CsAu (cesium auride) in I4_1md was studied in ML-DFT (r2SCAN), where its estimated minimum vertical gap between the valence and conduction bands equals 1.9 eV.
Within ML-hybrid DFT (HSE06), BaCF2O3Y in P6_3/m is found to have an estimated minimum vertical gap between the valence and conduction bands of 5.8 eV.
SrHfTeS6 in Cmcm was studied in ML-DFT-PBEsol, where its estimated minimum vertical gap between the valence and conduction bands equals 0.7 eV.
Within ML-r2SCAN+rVV10, Cd2Rb2STe2 in C2/m is found to have an estimated minimum vertical gap between the valence and conduction bands of 2.0 eV.
Bi2O15Pb3Sn3 in Fd-3m was studied in ML-GW (G₀W₀@r2SCAN), where its estimated minimum vertical gap between the valence and conduction bands equals 2.4 eV.
LaN3Sc2 in P-3m1 was studied in ML-DFT (r2SCAN), where its estimated minimum vertical gap between the valence and conduction bands equals 0.7 eV.
PrICl2 in R-3m was studied in ML-hybrid DFT (HSE06) (remark: 4f levels left out), where its estimated minimum vertical gap between the valence and conduction bands equals 4.4 eV.
Ge3SnTe4 in R3m was studied in ML-hybrid DFT (HSE06), where its estimated minimum vertical gap between the valence and conduction bands equals 0.5 eV.
PbWF6 in C2/m was studied in ML-r2SCAN+U, where its estimated minimum vertical gap between the valence and conduction bands equals 2.1 eV.
Within ML-r2SCAN+rVV10, Br3Cs3I4Te2 in Imm2 is found to have an estimated minimum vertical gap between the valence and conduction bands of 1.4 eV.
K5O9RbRu2 in P2_1 was studied in ML-hybrid DFT (HSE06), where its estimated minimum vertical gap between the valence and conduction bands equals 2.4 eV.
CuHf4O10Sr in P4/ncc was studied in ML-r2SCAN+U, where its estimated minimum vertical gap between the valence and conduction bands equals 2.3 eV.
Li3CaReN3 in R-3 was studied in ML-r2SCANh, where its estimated minimum vertical gap between the valence and conduction bands equals 2.0 eV.
CaHO5TaZn in P2_12_12_1 was studied in ML-DFT (r2SCAN), where its estimated minimum vertical gap between the valence and conduction bands equals 4.0 eV.
Within ML-hybrid DFT (HSE06), As14K4Sr in P1 is found to have an estimated minimum vertical gap between the valence and conduction bands of 1.8 eV.
Within ML-hybrid DFT (HSE06), F5GeTl in C2/c is found to have an estimated minimum vertical gap between the valence and conduction bands of 5.8 eV.